Estimated by a model fitted to DFT

According to ML-estimated r²SCAN+rVV10, PtSe$_{2}$(0001)/SrZnO$_{2}$(001) (remark: this method failed a lab check: work of separation) has a work of interfacial separation of 0.6 J/m2.

At the ML-estimated r²SCAN+rVV10 level, NbAs(101)/OsP$_{2}$(010) (remark: this method failed a lab check: work of separation) shows a work of interfacial separation of 2.3 J/m2.

At the ML-estimated r²SCAN+rVV10 level, P4/mmm NbRu(110) on I-4 ZnAl2Se4(100) (remark: this method failed a lab check: work of separation) shows a work of interfacial separation of 1.9 J/m2.

At the ML-estimated r²SCAN+rVV10 level, the interface between Ta(110) and C49-type TiSi$_{2}$(010) (remark: this method has passed no lab check, and failed one on pairs that react) shows a work of separation (WoS) of 4.3 J/m2.

At the ML-estimated r²SCAN+rVV10 level, ThTe(111)/Os(10-11) shows a work of interfacial separation of 3.9 J/m2.

At the ML-estimated r²SCAN+rVV10 level, the interface between Rh(111) and CaTiO$_{3}$(001) (remark: this method failed a lab check: a work of adhesion's change between two substrates) shows a work of separation (WoS) of 1.3 J/m2.

According to ML-estimated r²SCAN+rVV10, P63/mmc MoSe2(0001) on P-3m1 Mg3Sb2(0001) has a work of interfacial separation of 0.4 J/m2.

At the ML-estimated r²SCAN+rVV10 level, TiTc(110)/AuBr(001) (remark: this method failed a lab check: work of separation) shows a work of interfacial separation of 2 J/m2.

According to ML-estimated r²SCAN+rVV10, V$_{3}$B$_{4}$(110)/NbIr(110) has a work of interfacial separation of 5 J/m2.

According to ML-estimated r²SCAN+rVV10, Sb(0001)/WS$_{2}$(0001) (remark: this method failed a lab check: work of separation) has a work of interfacial separation of 0.3 J/m2.

At the ML-estimated r²SCAN+rVV10 level, Pmmn CuTe(001) on Fm-3m NaCl(100) (remark: this method failed a lab check: work of separation) shows a work of interfacial separation of 0.2 J/m2.

According to ML-estimated r²SCAN+rVV10, YOF(0001)/Na$_{2}$O(111) has a work of interfacial separation of 0.8 J/m2.

At the ML-estimated r²SCAN+rVV10 level, the interface between Ni(001) and MoB$_{2}$(01−12) (remark: this method has passed no lab check, and failed one on pairs that react) shows a work of separation (WoS) of 4.3 J/m2.

At the ML-estimated r²SCAN+rVV10 level, Pd(110)/CaF$_{2}$(110) (remark: this method failed a lab check: work of separation) shows a work of interfacial separation of 0.9 J/m2.

According to ML-estimated r²SCAN+rVV10, Fm-3m InTe(111) on P4/mbm Nb3Si2(111) has a work of interfacial separation of 2.2 J/m2.

At the ML-estimated r²SCAN+rVV10 level, I4/mcm Mo2B(001) on P-6m2 ZrTe(10-10) shows a work of interfacial separation of 2.3 J/m2.

At the ML-estimated r²SCAN+rVV10 level, CuAl(001)/YPt$_{3}$(111) shows a work of interfacial separation of 3.4 J/m2.

At the ML-estimated r²SCAN+rVV10 level, Cu$_{2}$CdGeTe$_{4}$(001)/Zn$_{2}$SnO$_{4}$(001) [spinel (100)] shows a work of interfacial separation of 0.9 J/m2.

According to ML-estimated r²SCAN+rVV10, I-42d CuInTe2(001) on Cmc21 Ca3Ti2O7(100) has a work of interfacial separation of 0.4 J/m2.

At the ML-estimated r²SCAN+rVV10 level, SrIn$_{2}$P$_{2}$(0001)/CoF$_{2}$(101) shows a work of interfacial separation of 1 J/m2.

At the ML-estimated r²SCAN+rVV10 level, P63/mmc V2GaC(0001) on I4/m Ba2CaWO6(110) (remark: this method failed a lab check: work of separation) shows a work of interfacial separation of 2.4 J/m2.

At the ML-estimated r²SCAN+rVV10 level, FeRh(100)/CrSb(0001) shows a work of interfacial separation of 3.6 J/m2.

At the ML-estimated r²SCAN+rVV10 level, fcc Co(111)/RuSi(100) (remark: this method failed a lab check: work of separation) shows a work of interfacial separation of 3.8 J/m2.

At the ML-estimated r²SCAN+rVV10 level, I41/a ZrGeO4(001) on Ibam Ba2ZnAs2(010) shows a work of interfacial separation of 0.8 J/m2.

According to ML-estimated r²SCAN+rVV10, Fm-3m Cs2GeF6(110) on P42/mnm GeO2(110) has a work of interfacial separation of 0.4 J/m2.

At the ML-estimated r²SCAN+rVV10 level, CuTe(001)/Y$_{2}$SiO$_{5}$(10-1) (remark: this method failed a lab check: work of separation) shows a work of interfacial separation of 0.3 J/m2.

At the ML-estimated r²SCAN+rVV10 level, TbHg(111)/MgTiO$_{3}$(0001) (remark: this method failed a lab check: work of separation) shows a work of interfacial separation of 2.2 J/m2.

At the ML-estimated r²SCAN+rVV10 level, MnPd(110)/La$_{2}$BiO$_{2}$(101) shows a work of interfacial separation of 1.7 J/m2.

At the ML-estimated r²SCAN+rVV10 level, ZrSi$_{2}$(010)/TlBr(100) (remark: this method failed a lab check: work of separation) shows a work of interfacial separation of 0.9 J/m2.

At the ML-estimated r²SCAN+rVV10 level, Cmc21 MoP2(010) on Pnma Ru4Si3(001) shows a work of interfacial separation of 2.8 J/m2.

At the ML-estimated r²SCAN+rVV10 level, CaCd$_{2}$As$_{2}$(10-11)/CaMg$_{2}$As$_{2}$(10-11) shows a work of interfacial separation of 1.3 J/m2.

According to ML-estimated r²SCAN+rVV10, Y$_{4}$C$_{5}$(010)/Ni$_{3}$C(10-14) has a work of interfacial separation of 3.6 J/m2.